# Values estimated by a neural network for real and hypothetical materials

[ML-DFT (r2SCAN)] OPd (Cmcm): shear modulus = 35.6 GPa
[ML-r²SCAN+rVV10 with HSE06 band edges] ZrSiSe/MoTe2 monolayer junction (remark: this method failed a lab check): electron Schottky barrier = 1.16 eV
[ML-DFT (r2SCAN)] Ca3O3V (Cmcm): ε_elec from r2SCAN = 6.39
[ML-DFT (r2SCAN)] La7O32Ta7ThTi(321) (P1): surface energy = 1.09 J m⁻²
[ML-DFT (r2SCAN)] GaMgPt14 (F-43m): estimated bandgap energy = 0.00 eV
[ML-DD-RSH-CAM] ordered Mg0.5Cd0.5Te (I-42d), Tm_Cd (remark: further charges may be stable; 4f levels left out): (+1/0) CTL above the VBM = 2.79 eV
[ML-DFT (r2SCAN)] ZrRu2 in contact with AlSb (001): interfacial energy = 0.47 J m⁻²
[ML-DFT (r2SCAN)] CdC10N2H8I2 (Cmmm): ε_elec from r2SCAN = 3.48
[ML-HSE06 with spin-orbit coupling where it matters, averaged at 300 K, over all directions] Ag2CdO2Se2Sn (Pc), carriers: holes: average hole effective mass (HSE06) = 0.93 mₑ
[ML-DFT (r2SCAN)] BRu2 (Fm-3m): ε_elec from r2SCAN = 16.9
[ML-DFT (r2SCAN)] CaPdSi4 (F-43m): ρ(300 K) = 44.7 micro-ohm cm
[ML-DFT (r2SCAN)] YRhGaSb3 (P4mm), neutral Rh vacancy, Rh-rich: E_form = 1.62 eV
[ML-r²SCAN with HSE06's shift] amorphous Hf60Al40 oxide (remark: a learned potential made the glass; this method failed a lab check): estimated optical gap E_opt from Tauc extrapolation = 5.68 eV
[ML-r²SCAN with HSE06 band edges] TaNi2Ga in contact with H-terminated diamond (001) (remark: this method failed a lab check): electron Schottky barrier = 4.91 eV
[ML-r²SCAN+rVV10] monolayer ZrSe3 on Pt(111): unrelaxed work of adhesion = 1.73 J m⁻²
[ML-r²SCAN+rVV10] Nb3Sb (R-3m): estimated bandgap energy = 0.00 eV